| Formula | Symmetry | System | Functional | Frequency below which phonons contribute 90% of κ_L [cm⁻¹] |
|---|---|---|---|---|
| monoclinic La2SiO5 | No. 15 | absolute temperature 300 K | ML-r2SCAN | 232 |
| monoclinic ScGeS3 | No. 14 | absolute temperature 300 K | ML-r2SCAN | 158 |
| triclinic CsZnBCl2O8 | No. 2 | absolute temperature 300 K | ML-r2SCAN | 206 |
| monoclinic TlAsO2 | No. 15 | absolute temperature 300 K | ML-r2SCAN+rVV10 | 281 |
| tetragonal ScGaO3 | No. 81 | absolute temperature 300 K | ML-r2SCAN | 191 |
| triclinic Pb2Ni(SeO3)3 | No. 2 | absolute temperature 300 K | ML-r2SCAN+U | 175 |
| rhombohedral KMg12Si4O18(SO4)2F | No. 166 | absolute temperature 300 K | ML-r2SCAN | 247 |
| YScInBiO6 | P21/c | at 300 K | ML-r2SCAN | 221 |
| orthorhombic Ba3ZrF10 | No. 63 | absolute temperature 300 K | ML-r2SCAN | 354 |
| tetragonal SrB4O7 | No. 129 | absolute temperature 300 K | ML-r2SCAN | 441 |
| AgGaO2 | C2/c | at 300 K | ML-r2SCAN+U | 240 |
| rhombohedral NaSbS2 | No. 166 | absolute temperature 300 K | ML-r2SCAN | 176 |
| triclinic Ta3Ga4Si3GeSbO24 | No. 2 | absolute temperature 300 K | ML-r2SCAN | 190 |
| monoclinic Li2ZrO3 | No. 15 | absolute temperature 300 K | ML-r2SCAN | 347 |
| rhombohedral ScIn8Rh7O24 | No. 148 | absolute temperature 300 K | ML-r2SCAN | 130 |
| tetragonal TiSi2N4 | No. 87 | absolute temperature 300 K | ML-r2SCAN | 305 |
| BaPdSeO6 | P312 | at 300 K | ML-r2SCAN | 215 |
| rhombohedral NaBeCd2IrO5 | No. 166 | absolute temperature 300 K | ML-r2SCAN | 191 |
| Sr2Pt7O16 | R-3 | at 300 K | ML-r2SCAN | 156 |
| FeLi2O6 | Cm | at 300 K | ML-r2SCAN | 192 |
| Sr2Li2LaScO6 | P3m1 | at 300 K | ML-r2SCAN | 227 |
| orthorhombic Hf7Mg8ZrSe3S21 | No. 19 | absolute temperature 300 K | ML-r2SCAN | 91 |
| tetragonal Ca2TiSiGePbO10 | No. 81 | absolute temperature 300 K | ML-r2SCAN | 394 |
| CsHoHgF6 | P21/m | at 300 K | ML-r2SCAN | 200 |
| CaInBiS4 | Cmcm | at 300 K | ML-r2SCAN | 131 |
| monoclinic BaZnSn2S6 | No. 15 | absolute temperature 300 K | ML-r2SCAN+rVV10 | 101 |
| orthorhombic Ca3Mg3Al2P6 | No. 62 | absolute temperature 300 K | ML-r2SCAN+rVV10 | 200 |
| orthorhombic Bi2ZnS4 | No. 62 | absolute temperature 300 K | ML-r2SCAN | 80 |
| NiSn2(CrO3)2 | C2/m | at 300 K | ML-r2SCAN+U+rVV10 | 163 |
| Ba2MnO3 | C2/c | at 300 K | ML-r2SCAN+U | 145 |
| triclinic Ba2Ni(SeO3)3 | No. 2 | absolute temperature 300 K | ML-r2SCAN+U | 126 |
| PbCr5S8 | C2/m | at 300 K | ML-r2SCAN | 216 |